Machine-learning estimates for real and hypothetical materials (not first-principles results).

formula; symmetry; functional; permittivity at 633 nm (ε2)
Zn7Cu5Ca; Imm2; ML-r2SCAN meta-GGA; 12